ML estimates for possibly hypothetical materials (not simulated directly).

With ML-DFT-r2SCAN, we obtain for an amorphous SiO<sub>2</sub>/HfO<sub>2</sub> gate stack with 50% Ce–50% Dy oxide dipole layer (remark: a learned potential made the glass; this method failed a lab check; the HfO2 is largely crystalline) a gate threshold voltage shift of -0.445 V. With ML-DFT-r2SCAN, we obtain for amorphous SiO2/HfO2 with an oxide layer of 75% Ra and 25% Y (remark: a learned potential made the glass; this method failed a lab check; the HfO2 is largely crystalline) a gate threshold voltage shift of -0.968 V. With ML-DFT-r2SCAN, we obtain for an amorphous SiO<sub>2</sub>/HfO<sub>2</sub> gate stack with 75% Be–25% Ta oxide dipole layer (remark: a learned potential made the glass; this method failed a lab check; the HfO2 is largely crystalline) a gate threshold voltage shift of 0.103 V. With ML-DFT-r2SCAN, we obtain for an amorphous SiO<sub>2</sub>/HfO<sub>2</sub> gate stack with 50% B–50% Tm oxide dipole layer (remark: a learned potential made the glass; this method failed a lab check; the HfO2 is largely crystalline) a gate threshold voltage shift of -0.191 V. With ML-DFT-r2SCAN, we obtain for an amorphous SiO<sub>2</sub>/HfO<sub>2</sub> gate stack with 75% Nd–25% Ti oxide dipole layer (remark: a learned potential made the glass; this method failed a lab check; the HfO2 is largely crystalline) a gate threshold voltage shift of -0.431 V. With ML-DFT-r2SCAN, we obtain for an amorphous SiO<sub>2</sub>/HfO<sub>2</sub> gate stack with 75% Y–25% Zr oxide dipole layer (remark: a learned potential made the glass; this method failed a lab check; the HfO2 is largely crystalline) a gate threshold voltage shift of -0.307 V. With ML-DFT-r2SCAN, we obtain for an amorphous SiO<sub>2</sub>/HfO<sub>2</sub> gate stack with 75% Mo–25% Pb oxide dipole layer (remark: a learned potential made the glass; this method failed a lab check; the HfO2 is largely crystalline) a gate threshold voltage shift of -0.473 V. With ML-DFT-r2SCAN, we obtain for an amorphous SiO<sub>2</sub>/HfO<sub>2</sub> gate stack with 75% Gd–25% Eu oxide dipole layer (remark: a learned potential made the glass; this method failed a lab check; the HfO2 is largely crystalline) a gate threshold voltage shift of -0.451 V. With ML-DFT-r2SCAN, we obtain for amorphous SiO2/HfO2 with an oxide layer of 50% Nb and 50% Sc, at 10.9×10¹⁴ cations/cm² (remark: a learned potential made the glass; this method failed a lab check; the HfO2 is largely crystalline) a gate threshold voltage shift of -0.110 V. With ML-DFT-r2SCAN, we obtain for an amorphous SiO<sub>2</sub>/HfO<sub>2</sub> gate stack with 75% Ta–25% Nd oxide dipole layer (remark: a learned potential made the glass; this method failed a lab check; the HfO2 is largely crystalline) a gate threshold voltage shift of -0.223 V. With ML-DFT-r2SCAN, we obtain for an amorphous SiO<sub>2</sub>/HfO<sub>2</sub> gate stack with 50% Tc–50% Bi oxide dipole layer (remark: a learned potential made the glass; this method failed a lab check; the HfO2 is largely crystalline) a gate threshold voltage shift of -0.443 V. With ML-DFT-r2SCAN, we obtain for amorphous SiO2/HfO2 with an oxide layer of 75% Ta and 25% Ba (remark: a learned potential made the glass; this method failed a lab check; the HfO2 is largely crystalline) a gate threshold voltage shift of -0.550 V. With ML-DFT-r2SCAN, we obtain for amorphous SiO2/HfO2 with an oxide layer of 50% Rb and 50% Sr, at 10.9×10¹⁴ cations/cm² (remark: a learned potential made the glass; this method failed a lab check; the HfO2 is largely crystalline) a gate threshold voltage shift of -1.766 V. With ML-DFT-r2SCAN, we obtain for an amorphous SiO<sub>2</sub>/HfO<sub>2</sub> gate stack with 75% Ce–25% La oxide dipole layer (remark: a learned potential made the glass; this method failed a lab check; the HfO2 is largely crystalline) a gate threshold voltage shift of -0.510 V. With ML-DFT-r2SCAN, we obtain for an amorphous SiO<sub>2</sub>/HfO<sub>2</sub> gate stack with 75% Pa–25% Ga oxide dipole layer (remark: a learned potential made the glass; this method failed a lab check; the HfO2 is largely crystalline) a gate threshold voltage shift of -0.133 V. Calculations on amorphous SiO2/HfO2 with an oxide layer of 75% Mo and 25% Y with ML-DFT-r2SCAN (remark: a learned potential made the glass; this method failed a lab check; the HfO2 is largely crystalline) yield a gate threshold voltage shift of -0.256 V. With ML-DFT-r2SCAN, we obtain for an amorphous SiO<sub>2</sub>/HfO<sub>2</sub> gate stack with 75% Yb–25% Nb oxide dipole layer (remark: a learned potential made the glass; this method failed a lab check; the HfO2 is largely crystalline) a gate threshold voltage shift of -0.135 V. With ML-DFT-r2SCAN, we obtain for an amorphous SiO<sub>2</sub>/HfO<sub>2</sub> gate stack with 75% Ca–25% Lu oxide dipole layer (remark: a learned potential made the glass; this method failed a lab check; the HfO2 is largely crystalline) a gate threshold voltage shift of -0.737 V. Calculations on an amorphous SiO<sub>2</sub>/HfO<sub>2</sub> gate stack with 75% V–25% Sn oxide dipole layer with ML-DFT-r2SCAN (remark: a learned potential made the glass; this method failed a lab check; the HfO2 is largely crystalline) yield a gate threshold voltage shift of -0.178 V. Calculations on amorphous SiO2/HfO2 with an oxide layer of 50% La and 50% Th with ML-DFT-r2SCAN (remark: a learned potential made the glass; this method failed a lab check; the HfO2 is largely crystalline) yield a gate threshold voltage shift of -0.515 V. Calculations on an amorphous SiO<sub>2</sub>/HfO<sub>2</sub> gate stack with 75% Sr–25% Na oxide dipole layer with ML-DFT-r2SCAN (remark: a learned potential made the glass; this method failed a lab check; the HfO2 is largely crystalline) yield a gate threshold voltage shift of -1.323 V. With ML-DFT-r2SCAN, we obtain for an amorphous SiO<sub>2</sub>/HfO<sub>2</sub> gate stack with 50% Cs–50% Nb oxide dipole layer (remark: a learned potential made the glass; this method failed a lab check; the HfO2 is largely crystalline) a gate threshold voltage shift of -1.214 V. With ML-DFT-r2SCAN, we obtain for an amorphous SiO<sub>2</sub>/HfO<sub>2</sub> gate stack with 50% Al–50% Na oxide dipole layer (remark: a learned potential made the glass; this method failed a lab check; the HfO2 is largely crystalline) a gate threshold voltage shift of -0.846 V. With ML-DFT-r2SCAN, we obtain for an amorphous SiO<sub>2</sub>/HfO<sub>2</sub> gate stack with 75% Tl–25% Y oxide dipole layer (remark: a learned potential made the glass; this method failed a lab check; the HfO2 is largely crystalline) a gate threshold voltage shift of -1.024 V. With ML-DFT-r2SCAN, we obtain for a stack with a mixed oxide of aluminum (50%) and samarium (50%) between amorphous SiO<sub>2</sub> and amorphous HfO<sub>2</sub> at a coverage of 3.6×10¹⁴ cations/cm² (remark: a learned potential made the glass; this method failed a lab check; the HfO2 is largely crystalline) a gate threshold voltage shift of -0.253 V. Calculations on an amorphous SiO<sub>2</sub>/HfO<sub>2</sub> gate stack with 75% V–25% U oxide dipole layer with ML-DFT-r2SCAN (remark: a learned potential made the glass; this method failed a lab check; the HfO2 is largely crystalline) yield a gate threshold voltage shift of -0.241 V. With ML-DFT-r2SCAN, we obtain for amorphous SiO2/HfO2 with an oxide layer of 75% Ti and 25% B (remark: a learned potential made the glass; this method failed a lab check; the HfO2 is largely crystalline) a gate threshold voltage shift of -0.097 V. With ML-DFT-r2SCAN, we obtain for an amorphous SiO<sub>2</sub>/HfO<sub>2</sub> gate stack with 75% Ti–25% Rb oxide dipole layer (remark: a learned potential made the glass; this method failed a lab check; the HfO2 is largely crystalline) a gate threshold voltage shift of -0.692 V. With ML-DFT-r2SCAN, we obtain for amorphous SiO2/HfO2 with an oxide layer of 75% Ho and 25% V (remark: a learned potential made the glass; this method failed a lab check; the HfO2 is largely crystalline) a gate threshold voltage shift of -0.262 V. With ML-DFT-r2SCAN, we obtain for an amorphous SiO<sub>2</sub>/HfO<sub>2</sub> gate stack with 75% Sn–25% Nb oxide dipole layer (remark: a learned potential made the glass; this method failed a lab check; the HfO2 is largely crystalline) a gate threshold voltage shift of -0.092 V. With ML-DFT-r2SCAN, we obtain for amorphous SiO2/HfO2 with an oxide layer of 75% Dy and 25% Ra (remark: a learned potential made the glass; this method failed a lab check; the HfO2 is largely crystalline) a gate threshold voltage shift of -0.604 V. With ML-DFT-r2SCAN, we obtain for an amorphous SiO<sub>2</sub>/HfO<sub>2</sub> gate stack with 75% P–25% Tc oxide dipole layer (remark: a learned potential made the glass; this method failed a lab check; the HfO2 is largely crystalline) a gate threshold voltage shift of -0.459 V.